SrCaMg2O4 (Cm, #8), (1 0 -1)-oriented surface, from the bulk band edges / ML-hybrid DFT (HSE06) / IP 5.1 eV
AgAlS2 (R-3m), (11-20) surface, from the bulk band edges / ML-hybrid DFT (HSE06) / IP 6.6 eV
Hg2MnTe3 (Imm2, #44), (0 7 1)-oriented surface, from the bulk band edges / ML-r2SCAN+rVV10 / IP 5.3 eV
LaCuO2(O2) (P-1), (001) surface, from the bulk band edges / ML-hybrid DFT (HSE06) / IP 6.9 eV
Ba2ScNbO6 (C2/m), (001) surface, from the bulk band edges / ML-hybrid DFT (HSE06) / IP 4.5 eV
CaCu4S3 (Cmcm, #63), (0 1 0)-oriented surface, from the bulk band edges / ML-r2SCAN+rVV10 / IP 3.6 eV
Fr5AgSb2 (R-3m, #166), (10-14)-oriented surface, from the bulk band edges / ML-r2SCAN+rVV10 / IP 2.1 eV
Ba2Bi2PdTe2O12 (R-3, #148), (01-12)-oriented surface, from the bulk band edges / ML-r2SCAN+U / IP 5.0 eV
Bi2Co(SO4)2(TeO3)2 (P-1, #2), (0 1 0)-oriented surface, from the bulk band edges / ML-r2SCAN+U / IP 7.0 eV
CaZn2P2 (P-3m1, #164), (10-11)-oriented surface, from the bulk band edges / ML-r2SCAN+rVV10 / IP 3.9 eV
Cu2SiO4 (R-3, #148), (21-31)-oriented surface, from the bulk band edges / ML-hybrid DFT (HSE06) / IP 7.6 eV
SrBi2O4 (C2/m), (510) surface, from the bulk band edges / ML-hybrid DFT (HSE06) / IP 5.6 eV
Rb2PbPaSe4 (P2/m, #10), (0 0 1)-oriented surface, from the bulk band edges / ML-hybrid DFT (HSE06) / IP 2.4 eV
Li7ScHf2N6 (P-31m, #162), (10-12)-oriented surface, from the bulk band edges / ML-hybrid DFT (HSE06) / IP 3.8 eV
Tl6RuI10 (P-1, #2), (0 2 -3)-oriented surface, from the bulk band edges / ML-hybrid DFT (HSE06) / IP 5.8 eV
LiBiO2 (R-3m, #166), (0001)-oriented surface, from the bulk band edges / ML-hybrid DFT (HSE06) / IP 4.6 eV